formula  symmetry  case  functional  specific surface energy [J m⁻²]
Y₃RhN  Cmcm  (010) facet  ML-DFT-PBEsol  1.00
Ti4W2O  Fd-3m  (210) surface  ML-DFT-r2SCAN  2.49
CoBO3  P6322  (30-34) surface  ML-DFT-r2SCAN  1.48
La₁₅In₈Ge₈Au₅  C2/m  (201) facet  ML-DFT-r2SCAN  0.91
La₅BiAs₄  R3̄m  (101̄7) facet  ML-r2SCAN+rVV10  0.91
Ba3Ti2O7  I4/mmm  (001) surface  ML-DFT-r2SCAN  0.36
Sc₂Ta₃Ir₄  Pnma  (010) facet  ML-DFT-r2SCAN  2.17
ZrTiC  P4/mmm  (110) facet  ML-DFT-r2SCAN  1.82
Li₇PtCu₄Ge₃Si  P4̄3m  (310) facet  ML-r2SCAN+rVV10  1.21
KHg₂Se₆Br₁₁  P2₁/m  (110) facet  ML-DFT-r2SCAN  0.10
HfFePt₄  F4̄3m  (331) facet  ML-DFT-r2SCAN  1.79
indium tantalate  Pbca  (001) facet  ML-DFT-r2SCAN  1.23